1. Cd4OS3 [Pmn21], F on S's site, in the growth that favours it most: ML-r²SCAN with HSE06 band edges (remark: further charges may be stable) energy of defect formation with the Fermi level at the gap centre -0.16 eV
2. Ga2O3 [C2/m], interstitial H: an ML model of the study of a defect (r²SCAN, against HSE06's band edges) (remark: further charges may be stable) formation energy of the defect with the Fermi level at mid-gap, under growth conditions that favour it -0.04 eV
3. In8Ga9Bi7O36 [Pca21], Ga on Bi's site: an ML model of the study of a defect (r²SCAN, against HSE06's band edges, with one trapped carrier's self-interaction removed) (remark: further charges may be stable) formation energy of the defect with the Fermi level at mid-gap, under growth conditions that favour it 1.54 eV
4. Be4BPS4 [Pmn21], In on Be's site: an ML model of the study of a defect (r²SCAN, against HSE06's band edges, with one trapped carrier's self-interaction removed) (remark: further charges may be stable) formation energy of the defect with the Fermi level at mid-gap, under growth conditions that favour it 1.82 eV
5. LaMoO4Br [P-1], N on O's site, in the growth that favours it most: ML-r²SCAN with HSE06 band edges (remark: further charges may be stable) energy of defect formation with the Fermi level at the gap centre 2.13 eV
6. Ba2Sc2B4O11 [C2/c], magnesium substitutional on scandium, in the growth that favours it most: ML-r²SCAN with HSE06 band edges (remark: further charges may be stable) energy of defect formation with the Fermi level at the gap centre -0.21 eV
7. HfGa2O5 [Pnnm], titanium substitutional on hafnium, in the growth that favours it most: ML-r²SCAN with HSE06 band edges (remark: further charges may be stable) energy of defect formation with the Fermi level at the gap centre 0.62 eV
8. yttrium oxycyanamide (Y2O2(CN2)) [Fmmm], missing oxygen atom, in the growth that favours it most: ML-r²SCAN with HSE06 band edges (remark: further charges may be stable) energy of defect formation with the Fermi level at the gap centre 0.80 eV
9. MnCaSe2 [P-3m1], calcium-on-manganese antisite, in the growth that favours it most: ML-r²SCAN with HSE06 band edges (remark: further charges may be stable) energy of defect formation with the Fermi level at the gap centre 0.24 eV
10. CaZn3O4 [Cm], Na on Ca's site, in the growth that favours it most: ML-r²SCAN with HSE06 band edges (remark: further charges may be stable) energy of defect formation with the Fermi level at the gap centre 0.18 eV
11. TlPS4 [I-4], interstitial H: an ML model of the study of a defect (r²SCAN+rVV10, against HSE06's band edges) (remark: further charges may be stable) formation energy of the defect with the Fermi level at mid-gap, under growth conditions that favour it 0.94 eV
12. Sc2WO6 [P-31m], interstitial Ni: an ML model of the study of a defect (r²SCAN, against HSE06's band edges, with one trapped carrier's self-interaction removed) (remark: further charges may be stable) formation energy of the defect with the Fermi level at mid-gap, under growth conditions that favour it -0.52 eV
13. Al2SbAs [I-42d], Se on As's site, in the growth that favours it most: ML-r²SCAN+rVV10 with HSE06 band edges (remark: further charges may be stable) energy of defect formation with the Fermi level at the gap centre 0.54 eV
14. ordered Hg0.25Cd0.75S [P-43m], yttrium substitutional on cadmium: an ML model of the study of a defect (r²SCAN+rVV10, against HSE06's band edges, with one trapped carrier's self-interaction removed) (remark: further charges may be stable) formation energy of the defect with the Fermi level at mid-gap, under growth conditions that favour it 0.58 eV
15. SrGeTeO6 [P312], chlorine substitutional on tellurium, in the growth that favours it most: ML-r²SCAN with HSE06 band edges (remark: further charges may be stable) energy of defect formation with the Fermi level at the gap centre 4.79 eV
16. WBiBaKO6 [Cm], interstitial hydrogen atom, in the growth that favours it most: ML-r²SCAN with HSE06 band edges (remark: further charges may be stable) energy of defect formation with the Fermi level at the gap centre 0.49 eV
17. hafnium oxide (HfO2) [P21/c], interstitial manganese atom: an ML model of the study of a defect (r²SCAN, against HSE06's band edges) (remark: further charges may be stable) formation energy of the defect with the Fermi level at mid-gap, under growth conditions that favour it 1.80 eV
18. Cr3Tl2O12 [Pbcn], missing oxygen atom, in the growth that favours it most: ML-r²SCAN with HSE06 band edges (remark: further charges may be stable) energy of defect formation with the Fermi level at the gap centre 0.59 eV
19. Ag3Sn2Ge3P6 [I-43m], interstitial Cu: an ML model of the study of a defect (r²SCAN, against HSE06's band edges) (remark: further charges may be stable) formation energy of the defect with the Fermi level at mid-gap, under growth conditions that favour it 1.50 eV
20. zinc-blende magnesium telluride, indium substitutional on magnesium, in the growth that favours it most: ML-r²SCAN+rVV10 with HSE06 band edges (remark: further charges may be stable) energy of defect formation with the Fermi level at the gap centre 0.35 eV
21. Ge3F8 [P21/c], sulfur substitutional on fluorine, in the growth that favours it most: ML-r²SCAN+rVV10 with HSE06 band edges (remark: further charges may be stable) energy of defect formation with the Fermi level at the gap centre 1.61 eV
22. W2Ta2O11 [R-3m], interstitial potassium atom: an ML model of the study of a defect (r²SCAN+rVV10, against HSE06's band edges) (remark: further charges may be stable) formation energy of the defect with the Fermi level at mid-gap, under growth conditions that favour it -0.94 eV
23. magnesium orthotitanate (Mg2TiO4) [Cmmm], interstitial copper atom: an ML model of the study of a defect (r²SCAN, against HSE06's band edges, with one trapped carrier's self-interaction removed) (remark: further charges may be stable) formation energy of the defect with the Fermi level at mid-gap, under growth conditions that favour it 1.46 eV
24. Y6SiTe3C4 [I-42d], interstitial hydrogen atom: an ML model of the study of a defect (r²SCAN, against HSE06's band edges) (remark: further charges may be stable) formation energy of the defect with the Fermi level at mid-gap, under growth conditions that favour it 0.13 eV
25. AgMg2AlTe4 [I-42m], Zn on Al's site, in the growth that favours it most: ML-r²SCAN+rVV10 with HSE06 band edges (remark: further charges may be stable) energy of defect formation with the Fermi level at the gap centre 0.08 eV
26. ordered LiTa0.25Nb0.75O3 [R3], aluminum substitutional on niobium: an ML model of the study of a defect (r²SCAN, against HSE06's band edges) (remark: further charges may be stable) formation energy of the defect with the Fermi level at mid-gap, under growth conditions that favour it 0.92 eV
27. MgCaBaSbP [Cmc21], magnesium-on-antimony antisite, in the growth that favours it most: ML-r²SCAN with HSE06 band edges (remark: further charges may be stable) energy of defect formation with the Fermi level at the gap centre 1.64 eV
28. ordered Ge0.25Si0.75 [P-4m2], molybdenum substitutional on germanium, in the growth that favours it most: ML-r²SCAN with HSE06 band edges (remark: further charges may be stable) energy of defect formation with the Fermi level at the gap centre 3.25 eV
29. AuInS2 [I-42d], interstitial In, in the growth that favours it most: ML-r²SCAN with HSE06 band edges (remark: further charges may be stable) energy of defect formation with the Fermi level at the gap centre 1.93 eV
30. ordered Ba0.8Sr0.2O [I4/m], lithium substitutional on strontium, in the growth that favours it most: ML-r²SCAN with HSE06 band edges (remark: further charges may be stable) energy of defect formation with the Fermi level at the gap centre 0.43 eV
31. CuBi2KS4 [Cmc21], interstitial hydrogen atom, in the growth that favours it most: ML-r²SCAN with HSE06 band edges (remark: further charges may be stable) energy of defect formation with the Fermi level at the gap centre 0.92 eV
32. CuSrSF [P4/nmm], palladium substitutional on copper, in the growth that favours it most: ML-r²SCAN with HSE06 band edges (remark: further charges may be stable) energy of defect formation with the Fermi level at the gap centre 1.27 eV